Surrogate-model predictions

Compound	Theory	Remark	Result
TiAl(101) (P4/mmm) deposited on LiCl(100) (Fm-3m)	ML-predicted r2SCAN+rVV10	this method failed a lab check: work of separation	work per unit area to separate the interface into two free surfaces 0.41 J m⁻²
FePt(100) (P4/mmm) deposited on GaP(100) (F-43m)	ML-predicted r2SCAN+rVV10	this method failed a lab check: work of separation	work per unit area to separate the interface into two free surfaces 2.71 J m⁻²
Y2C(0001) (R-3m) deposited on Ca2AsI(0001) (R-3m)	ML-predicted r2SCAN+rVV10	this method failed a lab check: work of separation	work per unit area to separate the interface into two free surfaces 0.71 J m⁻²
Pd(001) coating on Ti-terminated Ti5Si3(10−11)	ML-predicted r2SCAN+rVV10	this method has passed no lab check, and failed one on pairs that react	reversible work per unit area to separate the interface into two free surfaces 4.96 J m⁻²
Ta2Ni(211) (I4/mcm) deposited on Li2Se(110) (Fm-3m)	ML-predicted r2SCAN+rVV10	this method failed a lab check: work of separation	work per unit area to separate the interface into two free surfaces 1.37 J m⁻²
Nb(110) (Im-3m) deposited on MnPt(110) (P4/mmm)	ML-predicted r2SCAN+rVV10	-	work per unit area to separate the interface into two free surfaces 4.34 J m⁻²
Nb4O5(201) (P42/nmc) deposited on TaGe2(0001) (P6222)	ML-predicted r2SCAN+rVV10	-	work per unit area to separate the interface into two free surfaces 1.9 J m⁻²
Cmce Ga(100) on Fd-3m LiZn(111)	ML-predicted r2SCAN+rVV10	-	work per unit area to separate the interface into two free surfaces 1.81 J m⁻²
MoB2(10-14) (R-3m) deposited on VB2(10-12) (P6/mmm)	ML-predicted r2SCAN+rVV10	-	work per unit area to separate the interface into two free surfaces 3.44 J m⁻²
Sb(0001) on V-ended V3Si(111) (A15 structure)	ML-predicted r2SCAN+rVV10	this method has passed no lab check, and failed one on pairs that react	reversible work per unit area to separate the interface into two free surfaces 2.57 J m⁻²
TlAgTe(100) (Pnma) deposited on Sr3P2O8(0001) (R-3m)	ML-predicted r2SCAN+rVV10	-	work per unit area to separate the interface into two free surfaces 0.41 J m⁻²
Fe(110) (Im-3m) deposited on Rb2SnCl6(110) (Fm-3m)	ML-predicted r2SCAN+rVV10	this method failed a lab check: work of separation	work per unit area to separate the interface into two free surfaces 0.97 J m⁻²
Fd-3m TiW(111) [bcc (111)] on Fd-3m HfMo2(100)	ML-predicted r2SCAN+rVV10	-	work per unit area to separate the interface into two free surfaces 5.34 J m⁻²
Y3Ge5(010) (Fdd2) deposited on WS2(0001) (P63/mmc)	ML-predicted r2SCAN+rVV10	this method failed a lab check: work of separation	work per unit area to separate the interface into two free surfaces 0.51 J m⁻²
TmAu(111) (Pm-3m) deposited on Cs2TeBr6(111) (Fm-3m)	ML-predicted r2SCAN+rVV10	this method failed a lab check: work of separation	work per unit area to separate the interface into two free surfaces 1.61 J m⁻²
W(110) (Im-3m) deposited on GaP(110) (F-43m)	ML-predicted r2SCAN+rVV10	this method failed a lab check: work of separation	work per unit area to separate the interface into two free surfaces 3.06 J m⁻²
Ti5Se4(110) (I4/m) deposited on Ti2N(111) (P42/mnm)	ML-predicted r2SCAN+rVV10	-	work per unit area to separate the interface into two free surfaces 2.06 J m⁻²
SnO2(110) (P42/mnm) deposited on LaOCl(001) (P4/nmm)	ML-predicted r2SCAN+rVV10	-	work per unit area to separate the interface into two free surfaces 0.55 J m⁻²
Fm-3m ErAs(100) on Pm-3m CsCl(100)	ML-predicted r2SCAN+rVV10	this method failed a lab check: work of separation	work per unit area to separate the interface into two free surfaces 0.53 J m⁻²
YAg(110) (Pm-3m) deposited on CaNb2O6(010) (Pbcn)	ML-predicted r2SCAN+rVV10	this method failed a lab check: work of separation	work per unit area to separate the interface into two free surfaces 1.96 J m⁻²
Ge(111) (Fd-3m) deposited on KErS2(0001) (R-3m)	ML-predicted r2SCAN+rVV10	-	work per unit area to separate the interface into two free surfaces 0.37 J m⁻²
P21/c Co2Al9(101) on P63/mmc GaSe(0001)	ML-predicted r2SCAN+rVV10	this method failed a lab check: work of separation	work per unit area to separate the interface into two free surfaces 0.59 J m⁻²
Pb3O4(100) (Pbam) deposited on Cs2PtCl6(110) (Fm-3m)	ML-predicted r2SCAN+rVV10	-	work per unit area to separate the interface into two free surfaces 0.33 J m⁻²
TiTc(100) (Pm-3m) deposited on CdZnTe2(112) (P-4m2) [zincblende (110)]	ML-predicted r2SCAN+rVV10	this method failed a lab check: work of separation	work per unit area to separate the interface into two free surfaces 2.16 J m⁻²
Nb5Te4(110) (I4/m) deposited on BaF2(110) (Fm-3m)	ML-predicted r2SCAN+rVV10	this method failed a lab check: work of separation	work per unit area to separate the interface into two free surfaces 0.4 J m⁻²
BaMoO3(110) (Pm-3m) deposited on CaCd2P2(10-11) (P-3m1)	ML-predicted r2SCAN+rVV10	this method failed a lab check: work of separation	work per unit area to separate the interface into two free surfaces 0.74 J m⁻²
OsAl2(101) (I4/mmm) deposited on KCl(110) (Fm-3m)	ML-predicted r2SCAN+rVV10	-	work per unit area to separate the interface into two free surfaces 0.57 J m⁻²
Bi(0001) coating on Na2O(111)	ML-predicted r2SCAN+rVV10	this method failed a lab check: a work of adhesion's change between two substrates	reversible work per unit area to separate the interface into two free surfaces 0.32 J m⁻²
CdSnP2(101) (I-42d) deposited on SrZrO3(110) (Pm-3m)	ML-predicted r2SCAN+rVV10	-	work per unit area to separate the interface into two free surfaces 0.85 J m⁻²
Fm-3m VH2(111) on Pnma HfSi(001)	ML-predicted r2SCAN+rVV10	-	work per unit area to separate the interface into two free surfaces 2.24 J m⁻²
Pm-3m YbIn(100) on P63/mmc NiAs(10-11)	ML-predicted r2SCAN+rVV10	-	work per unit area to separate the interface into two free surfaces 2.51 J m⁻²
Sr2Nb5O9(001) (P4/mmm) deposited on Pt6Si5(001) (P21/m)	ML-predicted r2SCAN+rVV10	-	work per unit area to separate the interface into two free surfaces 1.7 J m⁻²